Crystal; Space group; Method; Longitudinal sound velocity vL [km/s]
rhombohedral Al15NbY4; No. 166; ML-r2SCAN; 6.79
hexagonal Cu6Mg2Sr; No. 191; ML-r2SCAN; 4.41